intermetallic MnPd2Zn3 [Pmmm] by ML-r2SCAN => interband part of Im ε(ω) at a photon energy of 0.5 eV 75
La6SbAs2P3 [C2/m] by ML-r2SCAN => interband part of Im ε(ω) at a photon energy of 0.5 eV 8.9
intermetallic Sc2PtAuZn4 [Amm2] by ML-r2SCAN => interband part of Im ε(ω) at a photon energy of 0.5 eV 73
Mn2YSiGeB [I-4m2] by ML-r2SCAN => interband part of Im ε(ω) at a photon energy of 0.5 eV 41.8
Mg10Al18InNi6Rh [C2] by ML-r2SCAN => interband part of Im ε(ω) at a photon energy of 0.5 eV 111
intermetallic NbTi2Ir [Pmmn] by ML-r2SCAN => interband part of Im ε(ω) at a photon energy of 0.5 eV 71
Al6Te18Pt13Rh3 [P-3c1] by ML-r2SCAN => interband part of Im ε(ω) at a photon energy of 0.5 eV 39.4
Ta2Ti4Pt [R-3m] by ML-r2SCAN => interband part of Im ε(ω) at a photon energy of 0.5 eV 87
Ir7NiMn8Y2La14 [R3m] by ML-r2SCAN => interband part of Im ε(ω) at a photon energy of 0.5 eV 71
intermetallic Zn9In4Fe3Pt16 [R-3m] by ML-r2SCAN => interband part of Im ε(ω) at a photon energy of 0.5 eV 84
intermetallic Ta5Mo6Rh [Cmmm] by ML-r2SCAN => interband part of Im ε(ω) at a photon energy of 0.5 eV 96
WNi2Cu [P4/mmm] by ML-r2SCAN => interband part of Im ε(ω) at a photon energy of 0.5 eV 62
CsPdSe [C2/m] by ML-r²SCAN+rVV10 => interband part of Im ε(ω) at a photon energy of 0.5 eV 1.72
calcium rhodium phosphide (CaRh4P2) [P4_2/mnm] by ML-r2SCAN => interband part of Im ε(ω) at a photon energy of 0.5 eV 42.1
Ru2Sn6AlY8La7 [P4/mmm] by ML-r2SCAN => interband part of Im ε(ω) at a photon energy of 0.5 eV 44.7
Ba4Mg2Si9Pd5Rh7 [Cm] by ML-r2SCAN => interband part of Im ε(ω) at a photon energy of 0.5 eV 55
Zr2Ti2Al [C2/m] by ML-r2SCAN => interband part of Im ε(ω) at a photon energy of 0.5 eV 81
Ba4In2GaTe3Ir2 [P4mm] by ML-r2SCAN => interband part of Im ε(ω) at a photon energy of 0.5 eV 4.6
NbPtGe [Pnma] by ML-r2SCAN => interband part of Im ε(ω) at a photon energy of 0.5 eV 45.3
intermetallic Al6Mn [I4/mmm] by ML-r2SCAN => interband part of Im ε(ω) at a photon energy of 0.5 eV 73
V12Co6As3Ir2Rh [P-42m] by ML-r2SCAN => interband part of Im ε(ω) at a photon energy of 0.5 eV 74
intermetallic Ca2ThPt2 [P2_1/m] by ML-r2SCAN => interband part of Im ε(ω) at a photon energy of 0.5 eV 61
intermetallic SrAu2 [Imma] by ML-r2SCAN => interband part of Im ε(ω) at a photon energy of 0.5 eV 28.3
intermetallic La2MgGa2 [Cmmm] by ML-r2SCAN => interband part of Im ε(ω) at a photon energy of 0.5 eV 41.6
barium calcium arsenide (BaCaAs) [I4/mmm] by ML-r²SCAN+rVV10 => interband part of Im ε(ω) at a photon energy of 0.5 eV 4.6
YNi3Si4 [Immm] by ML-r2SCAN => interband part of Im ε(ω) at a photon energy of 0.5 eV 43.8
Al2MnCo3Ga2 [P63/mmc] by ML-r2SCAN => interband part of Im ε(ω) at a photon energy of 0.5 eV 52
intermetallic Sc4PdPt3 [P4/mmm] by ML-r2SCAN => interband part of Im ε(ω) at a photon energy of 0.5 eV 25.8
calcium lanthanum zinc silicide (CaLaZn2Si2) [P-3m1] by ML-r2SCAN => interband part of Im ε(ω) at a photon energy of 0.5 eV 10.4
Rh9Pt11Ir6AgLa [R-3m] by ML-r2SCAN => interband part of Im ε(ω) at a photon energy of 0.5 eV 217
Ca5Y3Ti2Sn5Au5 [Cm] by ML-r2SCAN => interband part of Im ε(ω) at a photon energy of 0.5 eV 18.1
Zr9TlCuB4N [Cm] by ML-r2SCAN => interband part of Im ε(ω) at a photon energy of 0.5 eV 62